Machine-learning estimates for real and hypothetical materials:

Calculations on LaMoN3 [R3c] with ML-r2SCAN yield a static εr of 65.4.

With ML-r²SCAN and r²SCAN+rVV10, we obtain for AgGaSiSe4 [I-4] a static εr of 9.3.

Calculations on Sr5Bi2O2 [P4/mmm] with ML-r²SCAN and r²SCAN+rVV10 yield a static εr of 19.0.

With ML-HSE06, we obtain for Hf₂TaO₅As [P2₁/c, monoclinic] a static εr of 22.7.

With ML-r²SCAN+U and HSE06, we obtain for Mg₈Ti₇GeO₂₄ [Fdd2, orthorhombic] a static εr of 23.6.

With ML-r²SCAN and r²SCAN+rVV10, we obtain for Al₁₄SiTe₃₅Se [Cc, monoclinic] a static εr of 15.6.

With ML-r²SCAN, with HSE06's ε∞, we obtain for Cs2Fe2VO5(PO4) [C2/m] a static εr of 9.7.

With ML-r2SCAN, we obtain for Mg4GeS6 [Cc] a static εr of 9.1.

Calculations on AsGeS₃ [P3̄1m, trigonal] with ML-r²SCAN+D4 yield a static εr of 39.3.

With ML-r²SCANh, we obtain for langasite-type Sr₃Ga₃NbSi₂O₁₄ a static εr of 14.0.

Calculations on MgZnAl4Ge2N8 [P1] with ML-r²SCANh yield a static εr of 8.5.

With ML-r2SCAN, we obtain for Mg₅Cr₆Ge₂O₂₇ [C2/m, monoclinic] a static εr of 8.9.

Calculations on AgGdMo₂O₈ [I4̄, tetragonal] with ML-r2SCAN yield a static εr of 14.7.

Calculations on SrBiCuFeO₅ [C222, orthorhombic] with ML-PBEsol+U yield a static εr of 26.7.

Calculations on KRhPbH₆ [F4̄3m, cubic] with ML-r2SCAN yield a static εr of 16.2.

Calculations on Cs₄Ca₃H₁₀ [Cmce, orthorhombic] with ML-r2SCAN yield a static εr of 8.6.